A fitted model's guesses (not calculations):

At the ML-r2SCAN level, amorphous Te60N40 oxide (remark: a learned potential made the glass) shows a static relative permittivity of 19.8. According to ML-r2SCAN+rVV10, P42/n Ag4SiO4(111) on I-42d CaGeN2(100) (remark: this method failed a lab check) has a work of separation per unit area of 2.28 J/m2. At the ML-r2SCAN+rVV10 with HSE06 band edges level, cubic Pd(100) deposited on monoclinic Ba2ZnO3(001) (remark: this method failed a lab check) shows an n-type SBH of 2.28 eV. At the ML-r2SCAN level, a CuTi gate electrode on a-HfO2, with 4.5 interfacial O atoms per nm² (remark: a learned potential made the glass; this method failed a lab check) shows a WF_eff of 3.82 eV. At the ML-DD-RSH-CAM level, an Y dopant on a Ga site in In3GaAs4 [P-43m, #215] (remark: further charges may be stable) shows an acceptor level (0/−1) above E_v of 1.25 eV. At the ML-r2SCAN level, the (11-20) surface plane of Sc6WO12 [R-3, #148] (from the bulk band edges) shows an ionization potential of 5.13 eV. According to ML-r2SCAN, 6H-SiC(0001) covered by Ru2Si has a γ_int of 1.49 J/m2. According to ML-r2SCAN+rVV10, quasi-harmonic to first order, UNiGe [Pnma, #62] has a r²SCAN orientation-averaged coefficient of linear thermal expansion at room temperature of 11.0 ppm/°C.